Estimated by a model fitted to DFT

ML-estimated r²SCAN+rVV10 gives ZrSi2-type HfGe2(001)/rhombohedral RbLuSe2(10-14) (remark: this method failed a lab check: work of separation) a work of separation of 0.65 J/m2.
ML-estimated r²SCAN+rVV10 predicts that rutile IrO2(100)/cubic CoSi(110) has a work of separation of 3.66 J/m2.
ML-estimated r²SCAN+rVV10 predicts that cubic Mo3Ga(111)/hexagonal Ti2InN(0001) has a work of separation of 4.43 J/m2.
ML-estimated r²SCAN+rVV10 predicts that hexagonal Ti2GaC(0001)/orthorhombic Ag3Sn(100) has a work of separation of 3.59 J/m2.
ML-estimated r²SCAN+rVV10 gives tetragonal MoSi2(001)/cubic RuSi(100) (remark: this method failed a lab check: work of separation) a work of separation of 4.21 J/m2.
ML-estimated r²SCAN+rVV10 predicts that cubic V3Ge(100)/body-centered tetragonal In(001) has a work of separation of 2.37 J/m2.
ML-estimated r²SCAN+rVV10 gives hexagonal Sr(10-10)/cubic ZrB12(110) a work of separation of 2.74 J/m2.
ML-estimated r²SCAN+rVV10 predicts that tetragonal CdSnAs2(110)/rhombohedral BaGeF6(10-10) has a work of separation of 0.27 J/m2.
ML-estimated r²SCAN+rVV10 predicts that P63mc GaN(11-20) on I-42d CaGeN2(001) has a work of separation of 3.11 J/m2.
ML-estimated r²SCAN+rVV10 predicts that orthorhombic MoP2(021)/hexagonal Ru2B3(10-12) has a work of separation of 2.93 J/m2.
ML-estimated r²SCAN+rVV10 gives body-centered tetragonal In(101)/cubic CuI(111)B (remark: this method failed a lab check: work of separation) a work of separation of 0.48 J/m2.
ML-estimated r²SCAN+rVV10 gives cubic YZn(110)/monoclinic TaSb2(001) a work of separation of 2.53 J/m2.